These calculated values have been blurred a little, so none is exact

compound & symmetry & system & functional & remark & result \\
\hline
polar orthorhombic hafnium dioxide & Pca2_1 & Hf vacancy defect next to a F atom occupying an O lattice site (Vac_{Hf}–F_{O}) & approximate HSE06 & F_O–v_Hf can rearrange into a lower defect & transition level below conduction band (-1/-3) 4.11 eV \\
alpha-aluminium oxide & - & Mg atom occupying an Al lattice site next to a Ge atom occupying an Al lattice site (Mg_{Al}–Ge_{Al}) & approximate HSE06 & - & transition level below conduction band (0/-2) 1.47 eV \\
ordered Hf0.5Zr0.5O2 & Pc & Sr atom occupying a Hf lattice site next to a La atom occupying a Zr lattice site (Sr_{Hf}–La_{Zr}), an ordered alloy & approximate HSE06 & - & transition level below conduction band (0/-1) 4.67 eV \\
4H-carborundum & - & F interstitial next to a Cl atom occupying a C lattice site (F_{i}–Cl_{C}) & approximate HSE06 & at or just beyond a band edge in HSE06 & transition level below conduction band (-1/-2) -0.37 eV \\
elemental silicon (Si) & - & substitutional Sn next to substitutional Al (Sn_{Si}–Al_{Si}) & approximate HSE06 & Al_Si–Sn_Si(+1) may not be converged; Al_Si–Sn_Si(0) may not be converged; at or just beyond a band edge in HSE06 & transition level below conduction band (+1/0) 1.12 eV \\